Machine-learning estimates, not calculations

crystal & method & remark & work of separation [J m⁻²] \\
\hline
hafnium nitride (100) (Fm-3m)/NbIr(110) (P4/mmm) & estimated r²SCAN+rVV10 & - & 3.39 \\
molybdenum ditelluride (001) (P2_1/m)/NbIr3(110) (Pm-3m) & estimated r²SCAN+rVV10 & - & 2.02 \\
RbLaO2(10-14) (R-3m)/Ca4Sb2O(001) (I4/mmm) & estimated r²SCAN+rVV10 & - & 0.59 \\
hafnium(10-10) (P6_3/mmc)/chromium dioxide (110) (P4_2/mnm) & estimated r²SCAN+rVV10 & - & 4.97 \\
titanium trialuminide (001) (I4/mmm)/vanadium(111) (Im-3m) & estimated r²SCAN+rVV10 & - & 3.95 \\
antimony(0001)/quartz-type germanium dioxide (0001) interface & estimated r²SCAN+rVV10 & this method failed a lab check: a work of adhesion's change between two substrates & 0.27 \\
tantalum(110)/β-gallia-type gallium oxide (100) interface & estimated r²SCAN+rVV10 & this method failed a lab check: a work of adhesion's change between two substrates & 2.09 \\
trinickel silicide (100) (Pm-3m)/Ge4As2Te7(0001) (R-3m) & estimated r²SCAN+rVV10 & this method failed a lab check: work of separation & 2.23 \\
Fm-3m ThGe(100) on I41/amd TbVO4(110) & estimated r²SCAN+rVV10 & this method failed a lab check: work of separation & 1.27 \\
Pm-3m NbRh3(100) on Pm-3m NdHg(100) & estimated r²SCAN+rVV10 & - & 4.18 \\
aluminum arsenide (100) (F-43m)/Ba2ZrS4(001) (I4/mmm) & estimated r²SCAN+rVV10 & - & 0.91 \\
potassium fluoride (100) (Fm-3m)/praseodymium oxytelluride (101) (I4/mmm) & estimated r²SCAN+rVV10 & - & 0.58 \\
Ti2AlC(0001) (P6_3/mmc)/protactinium(110) (I4/mmm) & estimated r²SCAN+rVV10 & - & 3.75 \\
nickel(II) sulfide (11-20) (R3m)/CoPt(001) (P4/mmm) & estimated r²SCAN+rVV10 & - & 3.13 \\
P-3m1 Ta2C(0001) on R-3m Pt2Te3(0001) & estimated r²SCAN+rVV10 & - & 2.17 \\
palladium monotelluride (10-10) (P6_3/mmc)/PtCoO2(01-12) (R-3m) & estimated r²SCAN+rVV10 & - & 1.07 \\
P4/mbm Nb3Si2(100) on P4/nmm HfSiS(001) & estimated r²SCAN+rVV10 & - & 2.03 \\
TiN(001) on Li3PO4(010) (lithiophosphate structure) & estimated r²SCAN+rVV10 & this method failed a lab check: a work of adhesion's change between two substrates & 0.69 \\
Sc3InN(110) (Pm-3m)/VTc(110) (Pm-3m) & estimated r²SCAN+rVV10 & - & 2.85 \\
BaMoO3(100) (Pm-3m)/LiPb(10-11) (R-3m) & estimated r²SCAN+rVV10 & - & 1.72 \\
CoGa(110) (Pm-3m)/strontium stannate (001) (Pnma) & estimated r²SCAN+rVV10 & this method failed a lab check: work of separation & 1.55 \\
trivanadium silicide (110) (Pm-3n)/Ru5Si3(110) (Pbam) & estimated r²SCAN+rVV10 & - & 5.65 \\
YZn(110) (Pm-3m)/lanthanum copper oxyselenide (100) (P4/nmm) & estimated r²SCAN+rVV10 & this method failed a lab check: work of separation & 1.68 \\
sodium oxide (110) (Fm-3m)/lanthanum aluminate (110) (Pm-3m) & estimated r²SCAN+rVV10 & - & 1.58 \\
TmMg(110) (Pm-3m)/holmium arsenide (100) (Fm-3m) & estimated r²SCAN+rVV10 & - & 1.72 \\
LaCd(100) (Pm-3m)/Ru2Si(001) (Pnma) & estimated r²SCAN+rVV10 & - & 3.74 \\
cobalt(0001)/zinc blende-type silicon carbide (110) interface & estimated r²SCAN+rVV10 & this method failed its lab check & 3.52 \\
Co2FeSi(110) (Fm-3m)/InGaN2(100) (Pmc2_1) [wurtzite (11-20)] & estimated r²SCAN+rVV10 & this method failed a lab check: work of separation & 2.75 \\
Ti3InN(100) (Pm-3m)/titanium diselenide (0001) (P-3m1) & estimated r²SCAN+rVV10 & - & 1.74 \\
Ti2GaN(10-11) (P6_3/mmc)/titanium disilicide (021) (Cmcm) & estimated r²SCAN+rVV10 & - & 2.58 \\
sodium(110)/BaO-terminated barium zirconate (001) interface & estimated r²SCAN+rVV10 & this method failed a lab check: a work of adhesion's change between two substrates & 0.42 \\
Pm-3n V3Sn(100) on Pnma PrScO3(001) & estimated r²SCAN+rVV10 & this method failed a lab check: work of separation & 1.95 \\